Approximate values from a learned model for real and hypothetical materials (not calculations):

1L-InSe contacted by Td-MoTe2
functional: ML-r2SCAN+rVV10
unrelaxed work of separation W_sep: 0.2 J m⁻²

1L-phosphorene contacted by VTe2
functional: ML-r2SCAN+rVV10
unrelaxed work of separation W_sep: 0.3 J m⁻²

1L-SnSe2 contacted by Bi(01-12)
functional: ML-r2SCAN+rVV10
unrelaxed work of separation W_sep: 0.4 J m⁻²

1L-BiOBr contacted by Ti(10-10)
functional: ML-r2SCAN+rVV10
unrelaxed work of separation W_sep: 1.8 J m⁻²

1L-MoSSe (S side down) contacted by VTe2
functional: ML-r2SCAN+rVV10
unrelaxed work of separation W_sep: 0.3 J m⁻²

1L-HfS2 contacted by Zr(0001)
functional: ML-r2SCAN+rVV10
unrelaxed work of separation W_sep: 2.9 J m⁻²

1L-Sb2Te3 contacted by Pd(100)
functional: ML-r2SCAN+rVV10
unrelaxed work of separation W_sep: 2.4 J m⁻²

1L-PtTe2 contacted by Pd(111)
functional: ML-r2SCAN+rVV10
unrelaxed work of separation W_sep: 1.9 J m⁻²

1L-MoS2 contacted by Pd(110)
functional: ML-r2SCAN+rVV10
unrelaxed work of separation W_sep: 1.7 J m⁻²

monolayer Sb2Te3 on TiC(100)
functional: ML-r2SCAN+rVV10
unrelaxed work of separation W_sep: 0.5 J m⁻²

monolayer Bi2Se3 on Tl(0001)
functional: ML-r2SCAN+rVV10
unrelaxed work of separation W_sep: 0.5 J m⁻²

1L-WSi2N4 contacted by Cu3Au(111)
functional: ML-r2SCAN+rVV10
unrelaxed work of separation W_sep: 0.4 J m⁻²

1L-MoSe2 contacted by Ni(100)
functional: ML-r2SCAN+rVV10
unrelaxed work of separation W_sep: 1.4 J m⁻²

1L-SnS2 contacted by Ru(0001)
functional: ML-r2SCAN+rVV10
unrelaxed work of separation W_sep: 6.3 J m⁻²

1L-α-In2Se3 (tetrahedral In down) contacted by Zr(0001)
functional: ML-r2SCAN+rVV10
unrelaxed work of separation W_sep: 5.8 J m⁻²

1L-GaSe contacted by NbS2
functional: ML-r2SCAN+rVV10
unrelaxed work of separation W_sep: 0.3 J m⁻²